Q: What does ML-r2SCAN and r2SCAN+rVV10 give for Y2Mg4Te4Se3 [#4]?
A: The static dielectric constant is 12.

Q: What does ML-r2SCAN meta-GGA give for Ca4Cu3Ga [Pmc21]?
A: The estimated band gap is 0.0 eV.

Task: estimate the ML-r2SCAN+rVV10 result for C9H19GeO7 [#1].
Answer: hole mass 11 m_e

Task: estimate the ML-r2SCAN+rVV10 result for Na(110) bonded to MoSi-terminated Mo3Si(001) (remark: this method failed a lab check).
Answer: work of separation 1.4 J/m²

Task: estimate the ML-r2SCAN+rVV10 result for MoSi2(001) on an AlF3(01-12) substrate (remark: this method failed a lab check).
Answer: work of separation 0.4 J/m²

Task: estimate the ML-r2SCAN+rVV10 with HSE06 band edges result for In(101) bonded to YF3(001).
Answer: electron barrier 3.9 eV

Q: What does ML-r2SCAN meta-GGA give for the Zr3V2Ge3(10-11) surface [#193]?
A: The work function is 3.5 eV.

Q: What does ML-r2SCAN meta-GGA give for crystalline TiW on amorphous Al2O3 (remark: a learned potential made the glass; this method failed a lab check)?
A: The effective work function is 4.1 eV.

Task: estimate the ML-r2SCAN with HSE06 band edges result for the Sc3RuC4–InGaAs2(001) interface (remark: this method failed a lab check).
Answer: electron barrier -0.3 eV

Task: estimate the ML-HSE06 + SOC result for GaAs0.75P0.25/In0.1875Al0.8125As on In0.125Al0.875Sb(001) (remark: this method failed a lab check).
Answer: hole barrier from the first layer into the second 0.4 eV

Task: estimate the ML-r2SCAN+rVV10 with HSE06 band edges result for CaZnF4(001) covered by SiO2(001) (P4_32_12).
Answer: valence offset (film less substrate) 0.9 eV

Task: estimate the ML-r2SCAN with HSE06's shift result for a-Al2O3-SiO2-Y2O3 (40 mol% SiO2 and 12 mol% Y2O3, balance Al2O3) (remark: a learned potential made the glass; this method failed a lab check).
Answer: estimated Tauc gap 6.2 eV

Task: estimate the ML-r2SCAN meta-GGA result for a-La2O3-SiO2-Y2O3 (47.3 mol% SiO2 and 4.6 mol% Y2O3, balance La2O3) (remark: a learned potential made the glass).
Answer: formation energy -3.5 eV/atom

Task: estimate the ML-r2SCAN meta-GGA result for MnCrGeC [P-3m1].
Answer: bulk modulus 150 GPa

Task: estimate the ML-r2SCAN+D3 result for amorphous As13Si13Te65Se9 (remark: a learned potential made the glass).
Answer: estimated gap without tail states 1.1 eV

Q: What does ML-r2SCAN+rVV10 with HSE06 band edges give for a TaN(10-10) (P-62m)/RbLaSe2(10-14) Schottky contact, fit 2 (remark: this method failed a lab check)?
A: The electron barrier is 0.6 eV.

Task: estimate the ML-r2SCAN+rVV10 result for amorphous Si45La45Mg10 oxide (remark: a learned potential made the glass).
Answer: density 4.6 g/cm³

Task: estimate the ML-r2SCAN meta-GGA result for Hf3Fe5Cu8Pt [Immm].
Answer: bulk modulus 163 GPa

Task: estimate the ML-r2SCAN meta-GGA result for Ni6In2I [#7].
Answer: shear modulus 35 GPa

Task: estimate the ML-RPBE result for the (110) surface of Ba3Pr2Ge3O12 [Ia-3d].
Answer: adsorption energy of H by RPBE -0.3 eV

Task: estimate the ML-r2SCAN+rVV10 result for the Sc2ReAu(110) surface [#225].
Answer: work function 4.1 eV

Task: estimate the ML-r2SCAN meta-GGA result for the LaAsO3(10-14) surface [#166] (from the bulk band edges).
Answer: ionization energy 5.8 eV

Task: estimate the ML-r2SCAN+rVV10 result for Ag/O site exchange in Ag3O4 (silver(II,III) oxide) [#220] (charge: 0).
Answer: energy to exchange two nearby atoms 2.7 eV

Q: What does ML-r2SCAN meta-GGA give for a-Al2O3-SiO2-MgO (35.8 mol% SiO2 and 14.9 mol% MgO, balance Al2O3) (remark: a learned potential made the glass)?
A: The formation energy is -3.0 eV/atom.